{"formula": "Ni₄Mo₄O₁₇(O₂)", "sg": "P1, #1", "xc": "ML-r²SCAN+U", "remark": "without LO-TO splitting", "maximum zone-center phonon frequency (no LO-TO splitting) [cm^-1]": 1123}
{"formula": "BiNbF8", "sg": "P21/m", "xc": "ML-r²SCAN+rVV10", "remark": "without LO-TO splitting", "maximum zone-center phonon frequency (no LO-TO splitting) [cm^-1]": 709}